Learned estimates of DFT results for known or invented materials (not simulated directly)

Calculations on a-Ga22Ge19Se59 (at.%) with ML-HSE06 (remark: a learned potential made the glass) yield a predicted bandgap without tail states of 2.3 eV.
With ML-r2SCAN+U, we obtain for V_Bi⁰ in trigonal BaBiNbO6 (space group P-31c) (under bismuth-rich conditions) a formation energy E_f of 6.6 eV.
With ML-r2SCAN, we obtain for cubic barium aluminum niobate (space group Fm-3m) (remark: without LO-TO splitting) a highest optical phonon frequency at Γ of 766 1/cm.
With ML-HSE06 with spin-orbit coupling where it matters, over all directions, we obtain for monoclinic Ga15Sn8TaO32 (space group C2) an electron effective mass of 1.1 mₑ.
Calculations on monoclinic C6H2Cl3OTl (space group C2/c) with ML-HSE06 yield a predicted VBM–CBM gap of 3.5 eV.
Calculations on the (100) surface of Rb2Hf6O13 (space group C2/m) with ML-r2SCAN yield an ionization potential (IP) of 4.9 eV.
With ML-r2SCAN, we obtain for monoclinic Pd3PtAs4 (space group Pm) a bulk modulus B0 of 136 GPa.
Calculations on AlSb/In0.25Ga0.75As on InP(001) with ML-HSE06 + SOC (remark: this method failed a lab check) yield a CBM of In0.25Ga0.75As relative to AlSb of -0.8 eV.
With ML-r2SCAN+rVV10, we obtain for 1L-MoSi2N4 on a Pt3Sn(111) electrode an unrelaxed separation energy per unit area of 0.5 J m⁻².
Calculations on amorphous Y22Se63Te15 with ML-r2SCAN+rVV10 (remark: a learned potential made the glass) yield a modulus of elasticity of 30 GPa.
Calculations on orthorhombic YAg3Ga (space group Pmmn) with ML-revTPSS yield a predicted VBM–CBM gap of 0.0 eV.
Calculations on monoclinic NaEuP4O12 (space group C2/c) with ML-HSE06 yield a predicted VBM–CBM gap of 3.7 eV.
With ML-r2SCAN, we obtain for orthorhombic lithium aluminum nitride (space group Ibam) an electronic contribution to the dielectric constant from r2SCAN of 4.2.
With ML-r2SCAN, we obtain for trigonal Li2EuSiO4 (space group P3121) (at a temperature of 300 K) an isotopically pure κph of 4 W m-1 K-1.
With ML-r2SCAN+rVV10 with HSE06 band edges, we obtain for 1L-PdSe2 on a 1T-TaS2 electrode (remark: this method failed a lab check) an electron injection barrier of 1.4 eV.
With ML-r2SCAN, we obtain for a neutral Se vacancy in Ba3Ta7Se20 (space group Cmmm) (Se-rich) a formation energy E_f of 1.5 eV.